A machine-learned model estimated all of the following values to approximate the stated functional; they are not calculations or measurements. Some random noise has been added.

Property: interfacial segregation energy; system: substitutional gallium on the Si site at the interface of NbNi3 (relaxed from COD 1522733) on SiGe(100) (remark: an idealized interface); surrogate r²SCAN value: -0.2 eV.
The surrogate r²SCAN number for the separation energy per unit area (after relaxation, impurity kept on the side that minimizes the energy) of the Co(0001)/CaF2(111) interface after the addition of 13.1 carbon atoms per square nanometre (remark: not checked against measurements) is about 0.1 J/m^2.
Q: What is the surrogate HSE06 incremental interstitial binding energy for an extra silver atom between lattice sites added to a cluster of two C substituted next to a vacancy in α-germanium (remark: all defects neutral)? A: 4.11 eV.
Surrogate r2SCAN+rVV10 puts the work of separation for the TiN(001)/corundum-structured Al2O3(0001) interface with 7.2 nitrogen atoms per square nanometre (remark: this method failed a lab check: a work of adhesion's change between two substrates) at 1.31 J/m^2.
We report the surrogate HSE06 binding energy (positive if they attract) (between neutral defects) for boron in an interstitial position next to a substitutional cadmium atom in diamond (carbon) as 5.31 eV.
The value we adopt for the surrogate r2SCAN+rVV10 work of separation of Cu(111) on B-ended MgB2(10-14) with an amount of chromium equivalent to 1/4 ML trapped beneath the film (remark: this method has passed no lab check, and failed one on pairs that react) is 2.3 J/m^2.
Modelling a single strontium atom replacing Te next to selenium at a site normally held by Mo in single-layer MoTe2 with surrogate HSE06, one finds that the pair dissociation energy (energy needed to split the neutral pair into isolated neutral defects) is 1.84 eV.
For an interstitial chlorine atom sitting between the HfGe film and the Si(110) surface (remark: an idealized interface), the best-site segregation energy expected from surrogate r²SCAN is -1.51 eV.
Method: surrogate r²SCAN; property: segregation energy (dopant energy at the best interface site minus that inside the semiconductor); structure: bismuth occupying one Si site at the interface of a-La0.6Sc0.4O1.5 on SiGe(100) (remark: an idealized interface; a learned potential made the glass); value: about -0.2 eV.
The surrogate r²SCAN data give the impurity-modified work of separation for a film of Ru(0001) on MgO(110) with nitrogen at an areal density of 10.4 nm^-2 at the interface (remark: not checked against measurements) as 0.7 J/m^2.
